Estimates for ideal, clean interfaces

Formula & Method & Remark & Work of separation [J/m^2] \\
\hline
Im-3m Nb(100) on F-43m GaP(110) & ML-predicted r2SCAN+rVV10 & this method failed a lab check: work of separation & 3.5 \\
BaNb4O6(001) deposited on K2PtCl6(100) & ML-predicted r2SCAN+rVV10 & this method failed a lab check: work of separation & 0.9 \\
film of bcc Mo(110) on orthorhombic Si$_{2}$N$_{2}$O(010) & ML-predicted r2SCAN+rVV10 & this method failed a lab check: work of separation & 2.7 \\
film of tetragonal TiAl$_{3}$(001) on orthorhombic Sr$_{3}$P$_{4}$(110) & ML-predicted r2SCAN+rVV10 & this method failed a lab check: work of separation & 1.5 \\
Fm-3m YH2(111) on Im-3m Nb(100) & ML-predicted r2SCAN+rVV10 & - & 2.4 \\
film of C40 NbGe$_{2}$(10$\bar{1}$0) on hexagonal Sr(10$\bar{1}$1) & ML-predicted r2SCAN+rVV10 & - & 2.2 \\
Ga(010) on scheelite-structured LiYF$_{4}$(101) & ML-predicted r2SCAN+rVV10 & this method failed a lab check: a work of adhesion's change between two substrates & 0.4 \\
film of fluorite-type PrH$_{2}$(111) on hexagonal CaIn$_{2}$P$_{2}$(0001) & ML-predicted r2SCAN+rVV10 & this method failed a lab check: work of separation & 1.9 \\
film of cubic LaMg$_{2}$(111) on rhombohedral HgIn(10$\bar{1}$4) & ML-predicted r2SCAN+rVV10 & - & 2.2 \\
film of cubic Cu$_{3}$Au(100) on B2 ErMg(111) & ML-predicted r2SCAN+rVV10 & - & 3.1 \\
Al(001) on Fe2P-structured Pd$_{2}$Si(11$\bar{2}$1) & ML-predicted r2SCAN+rVV10 & this method has passed no lab check, and failed one on pairs that react & 2.7 \\
film of tetragonal Hf$_{3}$Te$_{2}$(001) on cubic LuRh$_{2}$(111) & ML-predicted r2SCAN+rVV10 & - & 1.4 \\
film of cubic TaN(100) on cubic YZn(100) & ML-predicted r2SCAN+rVV10 & - & 2.8 \\
film of hexagonal Co(0001) on orthorhombic FeAl$_{3}$Si$_{2}$(001) & ML-predicted r2SCAN+rVV10 & - & 3.7 \\
film of δ-Ni$_{2}$Si(100) on cubic SrMg(110) & ML-predicted r2SCAN+rVV10 & - & 2.6 \\
P-6m2 LiPd(10-11) on Pm-3m Ca3SnO(110) & ML-predicted r2SCAN+rVV10 & this method failed a lab check: work of separation & 1.2 \\